Estimated by a model fitted to DFT

When S on N's site next to interstitial Al in wurtzite AlN in P63mc is calculated with ML-predicted HSE06, the binding energy of the pair in charge state +2 is -0.42 eV. We ran ML-estimated HSE06 on a Fe_i interstitial beside zirconium on the hafnium site in monoclinic HfO2 in P21/c (remark: shallow levels aren't counted) and found that its +4/+3 charge-state transition energy above the VBM is 0.79 eV. We ran surrogate HSE06 on the Cu_In-Ti_In pair in zinc-blende InP in F-43m and found that its binding energy of the complex formed via Cu_In(-2) + Ti_In(+1) → Cu_In–Ti_In(-1) is 0.64 eV. When a complex of Ag substituting for Ga and an Al atom occupying a Ga site in α-GaN is calculated with ML-predicted HSE06 (remark: shallow levels aren't counted), the -1/-2 level relative to the VBM is 1.61 eV. When the La_Be-N_i complex in wurtzite BeO is calculated with ML-HSE06 (remark: shallow levels aren't counted), the E(0/-2) − E_VBM is 6.51 eV. We ran ML-HSE06 on As on O's site next to W on Ga's site in crystalline InGaZnO4, with Ga and Zn ordered in rows and found that its binding energy (positive if they attract) (between neutral defects) is 1.76 eV. We ran ML-estimated HSE06 on an extra Fe atom between lattice sites and a single C interstitial side by side in diamond-cubic Ge in Fd-3m and found that its reaction energy gain for C_i(-1) + Fe_i(0) → C_i–Fe_i(-1) is 1.19 eV. When carbon in place of one silicon atom paired with a gallium atom occupying a carbon site in 4H-SiC is calculated with estimated HSE06, the charge-neutral pair binding energy is 1.89 eV. When the nearest-neighbour pair of As at a site normally held by O and the Si_Al substitutional defect in θ-Al2O3 is calculated with ML-HSE06 (remark: shallow levels aren't counted), the transition level below conduction band (+1/0) is 4.18 eV. When Br at a N site paired with substitutional Zr on the Si sublattice in beta-Si3N4 is calculated with surrogate HSE06, the fixed-charge binding energy for Br_N(+2) + Zr_Si(0) → Br_N–Zr_Si(+2) is 0.46 eV. When the Be_Mg-Fe_Mg complex in rock-salt MgO is calculated with ML-predicted HSE06, the pair binding energy (Be_Mg(0) + Fe_Mg(+2) → Be_Mg–Fe_Mg(+2)) is 0.49 eV. When C on interstitial sites in charge state +4 in tetragonal ZrO2 is calculated with ML-estimated r2SCAN, the kinetic barrier to long-range diffusion is 1.44 eV. We ran ML-estimated HSE06 on a vacancy of O next to interstitial Fe in Si2N2O in Cmc21 and found that its binding energy (positive if they attract) (Fermi level at the conduction band's bottom) is 1.52 eV. We ran ML-predicted HSE06 on Ge on Si's site next to Y on Si's site in alpha-quartz SiO2 in P3221 and found that its complex binding energy, Ge_Si(0) + Y_Si(+1) → Ge_Si–Y_Si(+1) is 0.28 eV. When a vanadium interstitial defect paired with a substitutional Pd impurity in diamond cubic elemental silicon is calculated with ML-predicted HSE06 hybrid DFT, the binding energy E_b (energy cost of separating the pair) for Fermi level in the middle of the gap is 1.26 eV. We ran estimated HSE06 on an aluminum atom occupying a hafnium site paired with a missing hafnium atom in HfSiO4 in I41/amd (remark: shallow levels aren't counted) and found that its -1/-3 level relative to the VBM is 1.99 eV.